Machine-learning estimates, not calculations

1. sapphire (alumina), Hf-for-Al substitution adjacent to a Be-for-Al substitution: ML-predicted DFT-HSE06 pair binding energy (positive means attraction) for (Be_Al-Hf_Al)⁻ from Be_Al⁻ + Hf_Al⁰ 0.4 eV
2. o-hafnium oxide (No. 29), Li-for-Hf substitution adjacent to a C-for-O substitution: surrogate DFT-HSE06 pair binding energy (positive means attraction) for (C_O-Li_Hf)³⁻ from C_O⁰ + Li_Hf³⁻ 0.6 eV
3. wurtzite gallium nitride, Co interstitial adjacent to a Mg-for-Ga substitution: ML-predicted DFT-HSE06 pair binding energy (positive means attraction) for (Mg_Ga-Coᵢ)⁺ from Mg_Ga⁻ + Coᵢ²⁺ 1.35 eV
4. germanium-I, substitutional Te atom adjacent to a substitutional Hf atom: ML-estimated DFT-HSE06 pair binding energy (positive means attraction) for Fermi energy at the valence band edge 0.28 eV
5. diamond cubic Si (Fd-3m), interstitial Cl next to interstitial Cr: surrogate DFT-HSE06 pair binding energy (positive means attraction) for (Clᵢ-Crᵢ)⁺ from Clᵢ⁰ + Crᵢ⁺ 0.93 eV
6. HfZrO4 (Pc), interstitial F next to interstitial Zr, an ordered alloy: ML-DFT-HSE06 pair binding energy (positive means attraction) for (Fᵢ-Zrᵢ)⁰ from Fᵢ⁻ + Zrᵢ⁺ 0.52 eV
7. zinc blende gallium arsenide, Ni interstitial adjacent to a W-for-Ga substitution: estimated DFT-HSE06 pair binding energy (positive means attraction) for (W_Ga-Niᵢ)⁰ from W_Ga⁰ + Niᵢ⁰ 0.36 eV
8. 2H-aluminum nitride, N interstitial adjacent to a Cd-for-Al substitution: ML-estimated DFT-HSE06 pair binding energy (positive means attraction) for (Cd_Al-Nᵢ)²⁻ from Cd_Al⁻ + Nᵢ⁻ -0.53 eV
9. 2H-MoS2 (P63/mmc), Si on Mo's site next to Ta on Mo's site: ML-estimated DFT-HSE06 pair binding energy (positive means attraction) for (Si_Mo-Ta_Mo)³⁻ from Si_Mo²⁻ + Ta_Mo⁻ -0.85 eV
10. h-BN (P63/mmc), interstitial Cl next to interstitial Mn: ML-estimated DFT-HSE06 pair binding energy (positive means attraction) for (Clᵢ-Mnᵢ)²⁺ from Clᵢ⁺ + Mnᵢ⁺ -0.04 eV
11. HfSiO4 (I41/amd), B on Si's site next to Mo on Hf's site: ML-predicted DFT-HSE06 pair binding energy (positive means attraction) for Fermi energy at the valence band edge -0.47 eV
12. 3C-silicon carbide (No. 216), F interstitial adjacent to a Sn-for-Si substitution: estimated DFT-HSE06 pair binding energy (positive means attraction) for (Sn_Si-Fᵢ)⁺ from Sn_Si⁰ + Fᵢ⁺ -0.04 eV
13. alpha-quartz silica (No. 154), Be-for-Si substitution adjacent to an As-for-Si substitution: ML-DFT-HSE06 pair binding energy (positive means attraction) for (As_Si-Be_Si)⁺ from As_Si⁺ + Be_Si⁰ 0.58 eV
14. β-gallium oxide, vanadium interstitial adjacent to a Ge-for-Ga substitution: estimated DFT-HSE06 pair binding energy (positive means attraction) for Fermi level at the host's own trapped hole's level -1.02 eV
15. β-Si3N4 (P63/m), B on Si's site next to Na on Si's site: ML-predicted DFT-HSE06 pair binding energy (positive means attraction) for (B_Si-Na_Si)⁰ from B_Si⁰ + Na_Si⁰ 1.48 eV
16. bixbyite indium oxide (No. 206), H interstitial adjacent to a Ca-for-In substitution: ML-estimated DFT-HSE06 pair binding energy (positive means attraction) for neutral defects 2.73 eV
17. monoclinic zirconia, Ti-for-Zr substitution adjacent to an As-for-Zr substitution: ML-estimated DFT-HSE06 pair binding energy (positive means attraction) for (As_Zr-Ti_Zr)⁴⁻ from As_Zr³⁻ + Ti_Zr⁻ -0.21 eV
18. wurtzite zinc oxide, Cu interstitial adjacent to an Ag-for-Zn substitution: ML-DFT-HSE06 pair binding energy (positive means attraction) for (Ag_Zn-Cuᵢ)⁺ from Ag_Zn⁰ + Cuᵢ⁺ 1.21 eV
19. InGaZnO4 (P2/m), Be on In's site next to Sn on Zn's site, an ordered alloy: ML-predicted DFT-HSE06 pair binding energy (positive means attraction) for Fermi energy at the valence band edge -0.11 eV
20. cubic indium phosphide (No. 216), H interstitial adjacent to a Ge-for-In substitution: estimated DFT-HSE06 pair binding energy (positive means attraction) for (Ge_In-Hᵢ)²⁺ from Ge_In⁺ + Hᵢ⁺ -0.19 eV